This document contains no calculations or measurements, only machine-learned estimates of what each named method would give. Some random noise has been added.

According to surrogate HSE, the E_bind (neutral pair from neutral constituents, positive if bound) for a F–Co defect pair (F_i–Co_Si) in zinc blende SiGe (ordered alloy phase) equals about 1.0 eV.
If you need the full dissociation energy (cost of separating the cluster into a vacancy and individual dopants, all neutral) for a single S2C2V defect in diamond-cubic Ge (Fd-3m), surrogate HSE gives 5.19 eV.
The surrogate HSE functional places the interstitial trapping energy (energy before capture minus energy after, neutral charge states throughout) for one C atom in an interstitial position bound to a single Sb4V defect in elemental silicon-I at 1.05 eV.
Modelling the complex formed by substitutional As and interstitial W in diamond cubic Si (#227) with surrogate HSE, one finds that the complex binding energy (neutral defects, isolated defects minus complex) is 0.5 eV.
Q: What is the surrogate HSE interstitial trapping energy for diamond cubic Si containing a single Cr interstitial attached to the vacancy-dopant cluster GaV (remark: all defects neutral)? A: about 3.09 eV.
Going by surrogate HSE, the binding energy for neutral pair from neutral constituents (positive if bound) for Zn at an interstitial site next to a substitutional Te impurity in elemental silicon-I should be 0.01 eV.
The short answer is that the surrogate HSE E_bind for neutral defects (energy cost of separating the pair) for a S–O defect pair (S_Ge–O_i) in zinc blende SiGe (alloy in an ordered configuration) is 1.36 eV.
The interstitial trapping energy obtained with surrogate HSE for the Cu_i defect trapped by a vacancy decorated with four B on adjacent substitutional sites in elemental silicon (remark: all defects neutral) is 2.1 eV.
